Si (100) covered by Hf2Cu, with segregated Cl
functional: ML-r2SCAN meta-GGA
interfacial energy: -0.17 J/m²